Estimated by a model fitted to DFT

Task: estimate the ML-HSE06 result for substitutional Ag on the Ga site paired with an extra F atom between lattice sites at nearest-neighbour distance in wurtzite GaN (remark: shallow levels aren't counted).
Answer: transition level above valence band (-2/-3) 2.34 eV

Task: estimate the surrogate HSE06 result for the nearest-neighbour pair of the Be_i defect and an interstitial Li atom in wurtzite AlN (remark: shallow levels aren't counted).
Answer: ε(+3/+1) − E_V 3.14 eV

Task: estimate the surrogate r2SCAN result for Ti(C) diffusing via V(C) in the -1 charge state in 4H-SiC.
Answer: kinetic barrier to long-range diffusion 4.8 eV

Q: What does surrogate HSE06 give for the Ga-on-O substitution next to one Si atom in place of a host In atom in bixbyite In2O3 (remark: shallow levels aren't counted)?
A: The +4/+2 thermodynamic level below the CBM is 0.98 eV.

Q: What does ML-predicted HSE06 give for a complex of the Y_B substitutional defect and the O interstitial at nearest-neighbour separation in bulk hexagonal BN?
A: The energy released by the reaction Y_B(0) + O_i(-2) → Y_B–O_i(-2) is 1.86 eV.

Q: What does ML-predicted r2SCAN give for interstitial zirconium diffusion in ZnSe (F-43m) (zinc-blende, charge +2)?
A: The kinetic barrier to long-range diffusion is 1.39 eV.

Q: What does ML-predicted HSE06 give for a W_Al substitution next to a vacancy on the La site in rhombohedral perovskite LaAlO3 (remark: shallow levels aren't counted)?
A: The ε(-1/-2) above the valence band maximum is 4 eV.

Q: What does ML-r2SCAN give for interstitial S, q = -2 in Cu2O (cuprite)?
A: The rate-limiting migration barrier is 0.39 eV.

Task: estimate the ML-HSE06 result for an interstitial Cu atom paired with Y occupying one Be site at nearest-neighbour distance in alpha-BeO.
Answer: binding energy for E_F pinned at mid-gap -0.36 eV

Task: estimate the ML-estimated HSE06 result for the first-neighbour pair formed by the Be-on-Si substitution and the O_Si substitutional defect in diamond cubic Si (Fd-3m).
Answer: binding energy (attraction positive) for Be_Si(-2) + O_Si(+1) → Be_Si–O_Si(-1) 1.8 eV

Task: estimate the ML-estimated HSE06 result for Ga occupying one Mo site as a nearest neighbour of the Cl interstitial in molybdenite (MoS2) (P63/mmc) (remark: shallow levels aren't counted).
Answer: position of the -1/-2 level above the VBM 0.87 eV

Q: What does estimated r2SCAN give for interstitial Ru diffusion in SiGe (F-43m) (ordered zinc-blende, charge +2)?
A: The migration barrier is 1.27 eV.

Task: estimate the ML-HSE06 result for a complex of aluminum at a titanium site and a Mn_Ti substitution in rutile TiO2.
Answer: binding energy for Al_Ti(+1) + Mn_Ti(+2) → Al_Ti–Mn_Ti(+3) 0.06 eV

Task: estimate the ML-HSE06 result for F in interstitial configuration in charge state +1 in GaP (zinc-blende).
Answer: hopping barrier for long-range diffusion 1.76 eV

Task: estimate the estimated HSE06 result for Ga on Sc's site next to Mg on Sc's site in bixbyite Sc2O3.
Answer: neutral-state association energy 0.24 eV

Q: What does ML-predicted HSE06 give for the 1NN complex of Ti at a site normally held by Hf with substitutional Re on the Hf site in polar orthorhombic HfO2?
A: The fixed-charge binding energy (q = +1) is 0.12 eV.

Q: What does surrogate HSE06 give for the Na_Zr-Si_Zr pair in monoclinic ZrO2 (P21/c)?
A: The energy lowering upon pairing, Na_Zr(+1) + Si_Zr(0) → Na_Zr–Si_Zr(+1) is 1.3 eV.

Q: What does estimated HSE06 give for C on Sr's site next to Nb on Ti's site in antiferrodistortive SrTiO3 (remark: shallow levels aren't counted)?
A: The +1/-1 level relative to the VBM is 3.09 eV.

Q: What does ML-predicted HSE06 give for a complex of an arsenic atom occupying an oxygen site and substitutional silicon on the aluminum sublattice in α-Al2O3?
A: The binding energy (positive if they attract) (As_O(-1) + Si_Al(-1) → As_O–Si_Al(-2)) is 1.18 eV.

Q: What does ML-HSE06 give for the Ge_Sn-La_Sn pair in alpha-SnO?
A: The binding energy for all-neutral constituents is 0.16 eV.

Q: What does estimated HSE06 give for an extra, interstitial H atom next to a K interstitial in alpha-quartz SiO2?
A: The binding energy (positive if they attract) (H_i(-1) + K_i(+1) → H_i–K_i(0)) is 1.84 eV.

Task: estimate the surrogate HSE06 result for Mo occupying one W site directly beside an extra S atom between lattice sites in 2H-WS2 (P63/mmc).
Answer: binding energy (positive if they attract) (Mo_W(0) + S_i(0) → Mo_W–S_i(0)) 0.17 eV

Task: estimate the surrogate HSE06 result for a complex of substitutional Ca on the Hf site and an interstitial Na atom at nearest-neighbour separation in Hf0.5Zr0.5O2 in hafnia's polar orthorhombic form, with Hf and Zr in alternate (001) planes.
Answer: binding energy (positive if they attract) (Fermi level at the host's own trapped hole's level) 0.32 eV

Task: estimate the ML-estimated HSE06 result for calcium at a lanthanum site next to calcium on the lanthanum site in hexagonal La2O3 (remark: shallow levels aren't counted).
Answer: position of the 0/-2 level above the VBM 0.97 eV

Task: estimate the estimated HSE06 result for substitutional Hf on the Sn site with the Hf_Sn substitutional defect as its nearest neighbour in rutile SnO2.
Answer: E_B (neutral) 0.15 eV

Q: What does estimated HSE06 give for interstitial H and Li at an interstitial site on neighbouring sites in crystalline InGaZnO4, with Ga and Zn ordered in rows?
A: The energy gain upon H_i(+1) + Li_i(+1) → H_i–Li_i(+2) is -0.17 eV.

Q: What does ML-estimated r2SCAN give for the +2 state of the Ta interstitial in YF3 (orthorhombic)?
A: The activation energy for migration is 1.64 eV.

Task: estimate the ML-estimated HSE06 result for Be on In's site next to interstitial K in zinc-blende InP (F-43m).
Answer: pair binding energy at total charge 0 0.45 eV

Q: What does surrogate HSE06 give for one Si atom in place of a host Zn atom and Zr substituting for Zn side by side in wurtzite ZnO (P63mc) (remark: shallow levels aren't counted)?
A: The distance of the +4/+2 level below the conduction band is 0.39 eV.

Q: What does surrogate HSE06 give for a C atom occupying a Si site next to Re substituting for Si in β-Si3N4?
A: The energy gain upon C_Si(-2) + Re_Si(-1) → C_Si–Re_Si(-3) is 1.01 eV.

Task: estimate the surrogate HSE06 result for a nearest-neighbor pair of sulfur in place of one oxygen atom and a Cl_O substitution in α-quartz GeO2 (P3121).
Answer: binding energy at E_F = the host's own trapped hole's level -0.74 eV

Task: estimate the ML-HSE06 result for W on Ga's site next to a vacancy of Ga in zinc-blende GaAs.
Answer: binding energy for W_Ga(+2) + v_Ga(-1) → W_Ga–v_Ga(+1) 1.52 eV